1. (10-17) Pt2Ti5 surface in R-3m, #166: ML-r²SCAN+rVV10 work function φ 3.87 eV
2. ZrO2 (100) [P42/nmc] grown on Cr2O3 (01-12) [R-3c]: ML-r²SCAN+rVV10 (remark: this method failed a lab check) W_sep 2.04 J/m²
3. largely disordered Ti3Ba on amorphous Al2O3 with 7 O/nm² between them: ML-r²SCAN (remark: a learned potential made the glass; this method failed a lab check) Φm,eff 2.99 eV
4. ZrSc3Li3Se8 in R-3m, #166: ML-HSE06 estimated bandgap 1.67 eV
5. monolayer phosphorene on ZrN(100): ML-r²SCAN+rVV10 energy per unit area to separate the interface into unrelaxed slabs 1.40 J/m²
6. Ta2O5–Al2O3 glass (67 mol% Ta2O5, 33 mol% Al2O3): ML-r²SCAN with HSE06's shift (remark: a learned potential made the glass; this method failed a lab check) estimated Tauc band gap 4.81 eV
7. Zn2AgF6 in P21/c, #14: ML-r²SCAN hole effective mass mp* 9.8 m0
8. Ta2O5–BaO–TiO2 glass (47.1 mol% Ta2O5, 36.8 mol% BaO, 16.2 mol% TiO2): ML-r²SCAN+rVV10 (remark: a learned potential made the glass) Young modulus 72 GPa